ML estimates (not simulated directly)

Compound; Space group; Method; Efficiency of an ideal solar cell 0.5 μm thick by direct absorption [%]
Fr5K2Rb3Y4As6Se20; P-1; ML-r2SCAN+rVV10 shifted to the HSE06 gap; 10
MnIn2Se2S2; P1; ML-r2SCAN shifted to the HSE06 gap; 14
monoclinic Sn2P2Te6; Pc; ML-r2SCAN+rVV10 shifted to the HSE06 gap; 25
monoclinic C14H11Cl2B; P2_1; ML-r2SCAN+rVV10 shifted to the HSE06 gap; 2
AgPaCl14; P1; ML-r2SCAN+rVV10 shifted to the HSE06 gap; 13
rhombohedral CaNi2(AsO4)2; R-3; ML-r2SCAN+U shifted to the HSE06 gap; 0
trigonal radium manganese osmium oxide (RaMnOsO6); P-3m1; ML-r2SCAN+U shifted to the HSE06 gap; 24
tetragonal lithium silver arsenide (Li9Ag3As4); I-42m; ML-r2SCAN shifted to the HSE06 gap+SOC; 15
triclinic C7H8O3; P-1; ML-r2SCAN+rVV10 shifted to the HSE06 gap; 0
triclinic Ba5Si5O14; P-1; ML-r2SCAN+U shifted to the HSE06 gap; 0
monoclinic In9H13N3Se5; P2_1; ML-r2SCAN+rVV10 shifted to the HSE06 gap; 20
monoclinic C6H12N2S4; C2/m; ML-r2SCAN+rVV10 shifted to the HSE06 gap; 1
tetragonal KSrHfTaN4; P4/nmm; ML-r2SCAN shifted to the HSE06 gap; 13
orthorhombic NiY2C4O12; Cmme; ML-r2SCAN shifted to the HSE06 gap; 0
orthorhombic rubidium copper bromide (Rb2CuBr3); Pnma; ML-r2SCAN+rVV10 shifted to the HSE06 gap; 0
orthorhombic chromium rhodium oxide (CrRh3O6); Fmmm; ML-r2SCAN shifted to the HSE06 gap; 16
KY2AgS4; Cmcm; ML-r2SCAN+rVV10 shifted to the HSE06 gap; 6
Rb2TcCl6; Fm-3m; ML-r2SCAN+rVV10 shifted to the HSE06 gap; 2
MnCrVO6; P42nm; ML-r2SCAN+U shifted to the HSE06 gap; 22
tetragonal Sr3ZnON2; P4/mmm; ML-r2SCAN shifted to the HSE06 gap; 11
SrMgBiI; R-3m; ML-r2SCAN+rVV10 shifted to the HSE06 gap; 19
rhombohedral K2Na2Ce2Cr3W3O24; R3; ML-r2SCAN shifted to the HSE06 gap; 1
monoclinic K2CoI2F2; C2; ML-r2SCAN+rVV10 shifted to the HSE06 gap; 0
RbGaSe2; C2/m; ML-r2SCAN+rVV10 shifted to the HSE06 gap; 2
rhombohedral CaGeF6; R-3; ML-r2SCAN+U shifted to the HSE06 gap; 0
Ba2Ag2TeOF2; P4mm; ML-r2SCAN shifted to the HSE06 gap; 14
Ba3As2P; P-62m; ML-r2SCAN+rVV10 shifted to the HSE06 gap; 16
tetragonal Ga2Te11Mo3; I4/m; ML-r2SCAN shifted to the HSE06 gap+SOC; 21
K2NiPuO6; I4/mmm; ML-r2SCAN+U shifted to the HSE06 gap; 25
hexagonal BaMoSeS3; P-6m2; ML-r2SCAN+rVV10 shifted to the HSE06 gap; 19
Cu3RhCl3F6; R3; ML-r2SCAN shifted to the HSE06 gap; 8
tetragonal potassium zinc vanadium oxide (K2ZnV2O7); P-42_1m; ML-r2SCAN+rVV10 shifted to the HSE06 gap; 0